Properties predicted by machine learning for real and hypothetical materials:

With ML-DFT-r2SCAN, we obtain for As3P5 (C2/m) (temperature: 300) a mean lattice thermal conductivity with one isotope of each element at 300 K by the Boltzmann equation in r2SCAN of 8.9 W/(m K).
With ML-DFT-r2SCAN, we obtain for H and N on each other's sites in C5H9NO (P21/c) (charge: 0) an energy to exchange two nearby atoms of 1.10 eV.
With ML-r2SCAN+rVV10, we obtain for Sc2SeC (R3m) (remark: without LO-TO splitting) a highest zone-center phonon of 540 cm-1.
With ML-r2SCAN+rVV10 with HSE06 band edges, we obtain for P63/mmc Pt2Si3(0001)/Fd-3m MgAl2O4(100) (remark: this method failed a lab check) an electron barrier of 3.03 eV.
With ML-DD-RSH-CAM, we obtain for Li incorporated on the Mg sublattice (Li_{Mg}) in magnesium telluride (P63mc) (remark: further charges may be stable) a transition level above valence band (0/-1) of 0.75 eV.
With ML-r2SCAN+rVV10, we obtain for a (010) slab of PdMoB (Cmcm) a work function of 4.84 eV.
Calculations on AgLaScVO6 (P21) (temperature: 300) with ML-DFT-r2SCAN yield a mean lattice thermal conductivity with one isotope of each element at 300 K by the Boltzmann equation in r2SCAN of 1.87 W/(m K).
With ML-HSE06 with spin-orbit coupling where it matters, we obtain for Ra2SiO4 (P-3m1) (carriers: electrons) an electron effective mass of 0.39 m_e.
Calculations on ZnSb2S5 (R-3m) with ML-r2SCAN+rVV10 yield a formation energy of -0.28 eV/atom.
Calculations on amorphous Sb7Ag10Te83 with ML-r2SCAN with HSE06's shift (remark: a learned potential made the glass; this method failed a lab check) yield a predicted Tauc gap of 0.36 eV.
With ML-r2SCAN+rVV10, we obtain for SrMn3O4 (P3121) a shear modulus of 34.3 GPa.
Calculations on Nd6Th8Al3Sn3C7 (F-43m) with ML-DFT-r2SCAN yield a shear modulus of 51 GPa.
Calculations on a PbHf0.75Ti0.25O3/PbTiO3 heterostructure grown on Ba0.5Pb0.5Hf0.75Sn0.25O3(001) with an ML model of a dielectric-dependent hybrid+SOC (remark: this method failed a lab check) yield an electron barrier from the first layer into the second of -0.78 eV.
Calculations on AcGaO3 (Pm-3m) with ML-DFT-r2SCAN (remark: without LO-TO splitting) yield a highest zone-center phonon of 603 cm-1.
With ML-r2SCAN+rVV10 with HSE06 band edges, we obtain for the P31c Si3N4(10-10)/Fdd2 Sr3As4(110) heterojunction a valence offset (film less substrate) of -1.83 eV.
Calculations on Ir(111) on Nb-ended NbB2(0001) (aluminium diboride structure) with ML-r2SCAN+rVV10 (remark: this method failed a lab check) yield a work of separation of 6.33 J/m².